{"compound": "Sr3V2O8", "space_group": "R-3m", "system": "N on O's site", "method": "ML-hybrid DFT (HSE06)", "remark": "further charges may be stable", "trap level Et − Ev (0/−) [eV]": 2.34}
{"compound": "Ge4Li3MgSr", "space_group": "Amm2", "method": "ML-DFT (r2SCAN)", "ΔHf [eV/atom]": -0.38}
{"compound": "Ti4KN3", "space_group": "C2/m", "system": "(101) surface", "method": "ML-DFT (r2SCAN)", "surface energy per unit area [J m-2]": 1.11}
{"compound": "orthorhombic AlGaN2(100) [wurtzite (11-20)] covered by hexagonal Hf(10-10)", "method": "ML-r²SCAN+rVV10 with HSE06 band edges", "remark": "this method failed a lab check", "n-type barrier height [eV]": 1.73}
{"compound": "amorphous Si32.8Ti3.6O45.2N18.4", "method": "ML-hybrid DFT (HSE06)", "remark": "a learned potential made the glass", "estimated Eg including tail states [eV]": 3.21}
{"compound": "Ca4NPd", "space_group": "C2/c", "method": "ML-DFT (r2SCAN)", "αV/3 at 300 K [10⁻⁶/K]": 15.3}
{"compound": "Cr3Si contact on diamond(110)", "method": "ML-r²SCAN with HSE06 band edges", "remark": "this method failed a lab check", "n-type barrier height [eV]": 4.18}
{"compound": "MnNbO4", "space_group": "I4_1/a", "method": "ML-r²SCAN+U", "electron band mass [m0]": 2.31}
{"compound": "Co2CuNb2Ni2Pt4", "space_group": "P1", "method": "ML-DFT (r2SCAN)", "G [GPa]": 92}
{"compound": "cubic C(110) covered by hexagonal VP(10-10), coincidence cell 4", "method": "ML-r²SCAN+rVV10", "remark": "this method failed a lab check", "work of separation [J m-2]": 3.49}
{"compound": "P63/mmc LaSeF(10-10) on Fd-3m Si(110), fit 3", "method": "ML-r²SCAN+rVV10 with HSE06 band edges", "valence band step from Si to LaSeF [eV]": -1.28}
{"compound": "Cs2PbSe2", "space_group": "P2_1/c", "system": "neutral V(Se) center, in the selenium-rich limit", "method": "ML-DFT (r2SCAN)", "defect formation energy [eV]": 2.53}
{"compound": "cubic BAs(110) covered by orthorhombic Cu3Sn(021)", "method": "ML-r²SCAN+rVV10 with HSE06 band edges", "remark": "this method failed a lab check", "n-type barrier height [eV]": 1.39}
{"compound": "BeGeLi2O4", "space_group": "I-4", "method": "ML-r²SCAN+rVV10", "electron band mass [m0]": 0.54}
{"compound": "CaO (111)", "space_group": "Cmcm", "system": "from the bulk band edges", "method": "ML-r²SCAN+rVV10", "VBM depth below vacuum [eV]": 4.30}
{"compound": "As2Ca2Ir3Rh3Sr2", "space_group": "C2", "method": "ML-DFT (r2SCAN)", "bulk elastic modulus [GPa]": 107}
{"compound": "cubic CdTe(110) covered by rhombohedral RbLaO2(10-14)", "method": "ML-r²SCAN+rVV10", "remark": "this method failed a lab check", "work of separation [J m-2]": 0.40}
{"compound": "BaYAuSe3", "space_group": "Pnma", "system": "interstitial H", "method": "an ML model of the study of a defect (r²SCAN, against HSE06's band edges)", "remark": "further charges may be stable", "mid-gap defect formation energy in the most favourable chemical-potential limit [eV]": 1.87}
{"compound": "amorphous La-Al-Zr-W-O (cation ratio La:Al:Zr:W = 71:19:5:5)", "method": "ML-DFT (r2SCAN)", "remark": "a learned potential made the glass", "static dielectric constant": 22.9}
{"compound": "BeCN2", "space_group": "R-3m", "method": "ML-hybrid DFT (HSE06)", "high-frequency dielectric constant": 3.68}
{"compound": "F2O6S2Zn (0001)", "space_group": "R-3", "method": "ML-DFT (r2SCAN)", "surface energy per unit area [J m-2]": 0.10}
{"compound": "Ag4Mg5Pt", "space_group": "P4/mmm", "method": "ML-DFT (r2SCAN)", "G [GPa]": 31.9}
{"compound": "In2Li2Mo3O16W3", "space_group": "P3", "method": "ML-r²SCAN+U", "remark": "without LO-TO splitting", "highest phonon wavenumber at q = 0 (without LO–TO splitting) [cm⁻¹]": 855}
{"compound": "ErGa2 contact on BeTe(110)", "method": "ML-DFT (r2SCAN)", "interface energy per unit area [J m-2]": 0.13}
{"compound": "Br2Cl4Cs2Pu", "space_group": "C2/m", "method": "ML-r²SCAN+U", "ΔHf [eV/atom]": -2.14}
{"compound": "Au2InAl2Sn", "space_group": "Cmc21", "method": "ML-DFT (PBEsol)", "G [GPa]": 29.8}
{"compound": "V2CoH5Se2NO11", "space_group": "P21/m", "method": "ML-r²SCAN+U", "bulk elastic modulus [GPa]": 46.9}
{"compound": "Cu3NbS4", "space_group": "P-43m", "system": "S(i) center", "method": "ML-hybrid DFT (HSE06)", "remark": "further charges may be stable", "trap level Et − Ev (+/0) [eV]": 0.29}
{"compound": "largely disordered AgZr on amorphous HfO2 with 7 O/nm² between them", "method": "ML-DFT (r2SCAN)", "remark": "a learned potential made the glass; this method failed a lab check", "gate electrode EWF [eV]": 3.73}
{"compound": "amorphous Si-Al-Ti-O (cation ratio Si:Al:Ti = 60:22:18)", "method": "ML-r²SCAN+rVV10", "remark": "a learned potential made the glass", "energy of formation ΔEf [eV/atom]": -3.04}
{"compound": "CaP6Pt4 (11-1)", "space_group": "C2/c", "method": "an ML model of the study of adsorption in HSE06+D4 (starting from r²SCAN's structures)", "adsorption energy of oxygen from HSE06 with the D4 dispersion correction [eV]": -0.26}
{"compound": "Hg2Se5Zn3 (001)", "space_group": "I-4m2", "method": "ML-r²SCAN+rVV10", "surface energy per unit area [J m-2]": 0.41}